# ML estimates for possibly hypothetical materials (not calculations)

formula	space group	functional	estimated band gap E_g [eV]
Al2SnTe6	C2/c, no. 15	ML-HSE	1.16
Al5Sb3Te3	Cm, no. 8	an ML model of an optimally tuned hybrid with spin-orbit coupling	1.80
Ga7Nb3O18	P1	ML-HSE	4.61
trimagnesium diphosphide (Mg3P2)	R-3c, no. 167	ML-HSE	2.06
SrMgNi7Sb3	P4/nmm, no. 129	ML-HSE	0.00
VMnSi4	P6422, no. 181	ML-HSE	0.92
Sn3S4Cl2O24	P21/c, no. 14	ML-HSE	4.70
K2NaSr2TiSi7O19(OH)	P-1	ML-HSE	5.36